Estimates, from a fitted model

For each compound: ML-estimated a-axis length [Å]; ML-estimated Young modulus [GPa]; ML-estimated enthalpy of formation ΔH_f [eV/atom]; ML-estimated volume modulus [GPa]
cubic AsSTi (Im-3m), 5.237 171 -1.06 110
tetragonal NY3 (P42/n), 7.17 103 -0.94 73
cubic Ce2FeTe (Im-3), 6.81 61 -0.82 48
trigonal Fe0.3201Mn0.0099CrO2 (P-3m1), 5.800 235 -2.21 200
hexagonal Cr2Li2O17Ru2Sr6 (P63/mmc), 5.433 122 -2.43 100
trigonal Ta0.78Ti0.22Se2 (P-3m1), 3.656 70 -0.96 48
cubic Ni1.83Mn1.17Sn (Fm-3m), 6.38 117 -0.30 130
hexagonal MgSnZn (P63/mmc), 5.507 72 -0.17 49
rhombohedral PbZr0.62Ti0.38O3 (R3c), 4.808 108 -2.62 100
Co2CrSi (Fm-3m), 5.563 278 -0.35 230
hexagonal Te0.13MoS1.87 (P63/mmc), 3.227 97 -0.93 57
KMg4H18SClO16 (P-3), 9.40 47.7 -1.62 35
TlNd(WO4)2 (I41/a), 5.634 94 -2.48 100
Zr0.5Cr0.5N (Fm-3m), 4.312 312 -1.25 220
cubic LaPtRu3 (Pm-3m), 4.514 151 -0.30 170
tetragonal CaRuSn4 (I4/mcm), 8.06 102 -0.40 70